formula & space group & system & functional & average electron effective mass [m₀] \\
\hline
LaSc(BO$_{3}$)$_{2}$ & P2$_{1}$/m & - & ML-r²SCAN & 7.8 \\
Sr2ErCu2GaO7 & Ima2, #46 & - & ML-r²SCAN & 1.08 \\
Ca$_{15}$Mg$_{5}$Sb$_{8}$O$_{8}$ & P2/m & - & ML-r²SCAN+rVV10, without spin-orbit coupling, over all directions & 0.45 \\
LiBaYS$_{3}$ & Cmcm & - & ML-r²SCAN+rVV10, without spin-orbit coupling, over all directions & 0.51 \\
IBr$_{3}$ & P$\bar{1}$ & - & ML-r²SCAN+rVV10 & 1.29 \\
TiSiTe4 & Cmc21 & - & ML-r²SCAN+rVV10 & 0.63 \\
CaGaSiAs$_{3}$ & Cc & - & ML-r²SCAN+rVV10 & 0.43 \\
MoBi14O24 & P1 & - & ML-r²SCAN & 1.64 \\
Ba(SrF$_{4}$)F & Amm2 & - & ML-r²SCAN & 12.3 \\
Cs$_{2}$RbKBr$_{4}$ & P2/m & - & ML-r²SCAN+rVV10 & 0.39 \\
Th(CO$_{3}$)$_{2}$ & C2/c & - & ML-r²SCAN & 10.6 \\
Rb$_{3}$Ce$_{3}$HfO$_{8}$ & R$\bar{3}$m & - & ML-r²SCAN+rVV10 & 0.77 \\
Li3AuAl4Te8 & P-4 & - & ML-r²SCAN & 0.35 \\
Cd$_{3}$Zn$_{5}$Br$_{16}$ & P2$_{1}$/m & - & ML-r²SCAN+rVV10 & 0.35 \\
Sr$_{4}$Ca$_{2}$Bi$_{2}$S$_{3}$O$_{6}$ & Cmcm & - & ML-r²SCAN+rVV10 & 0.61 \\
BeGa$_{2}$SnN$_{4}$ & Pbcn & - & ML-r²SCAN & 0.218 \\
CsK$_{2}$I$_{3}$ & P$\bar{3}$m1 & - & ML-r²SCAN+rVV10 & 0.36 \\
In$_{3}$RhBr$_{3}$ClO$_{4}$ & P6$_{3}$mc & carriers: electrons & ML-HSE06 with spin-orbit coupling where it matters, over all directions & 0.45 \\
W$_{2}$Sb$_{2}$O$_{11}$ & R32 & - & ML-r²SCAN & 1.30 \\
TlScCl$_{4}$ & P2/c & - & ML-r²SCAN+rVV10 & 3.4 \\
PdCr(NH$_{3}$)$_{4}$O$_{4}$ & I4$_{1}$/amd & - & ML-r²SCAN+rVV10 & 7.1 \\
Cd$_{5}$Se$_{4}$S & P3m1 & - & ML-r²SCAN+rVV10 & 0.123 \\
KLiAl2Cl8 & R-3 & - & ML-r²SCAN+rVV10 & 0.47 \\
Bi2Pb2O7 & Fd-3m & - & ML-r²SCAN & 0.70 \\
Al3RuO6 & R32 & - & ML-r²SCAN & 10.2 \\
CuV2O6 & Cmce & - & ML-r²SCAN & 5.8 \\
CsRb2Sb2H9 & C2/m & - & ML-r²SCAN+rVV10 & 0.67 \\
C$_{8}$H$_{9}$BrF$_{3}$PO & P1 & - & ML-r²SCAN+rVV10 & 4.5 \\
CsScO$_{2}$ & Fd$\bar{3}$m & - & ML-r²SCAN & 0.57 \\
K$_{2}$Ni(BrO$_{3}$)$_{4}$ & Cc & - & ML-r²SCAN+U & 12.4 \\
BaDyH$_{2}$O$_{2}$ & R3 & - & ML-r²SCAN+rVV10 & 1.44 \\
Mg$_{2}$(SO$_{4}$)S & P2/c & - & ML-r²SCAN+rVV10 & 0.93 \\